Surrogate-model predictions

1. Cmcm NiB(111) on R-3m PtCoO2(0001): ML-predicted r2SCAN+rVV10 work of separation (WoS) 5.44 J/m^2
2. film of LuPd(100) (Pm-3m) on ZrO2(100) (Pca21): ML-predicted r2SCAN+rVV10 (remark: this method failed a lab check: work of separation) work of separation (WoS) 2.23 J/m^2